Surrogate-model predictions

film of orthorhombic Co2Si(100) on tetragonal ZrO2(100) / ML-r2SCAN+rVV10 (remark: this method failed a lab check: work of separation) / work of separation: 2.01 J/m²
film of orthorhombic Bi2GeO5(110) on antiperovskite K3OI(100) / ML-r2SCAN+rVV10 / work of separation: 1.58 J/m²